Surrogate-model predictions

1. quartz-type GeO2, chlorine atom occupying an oxygen site next to an oxygen vacancy: ML-predicted HSE06 (remark: shallow levels aren't counted) ε(+1/0) measured down from the conduction band edge 0.53 eV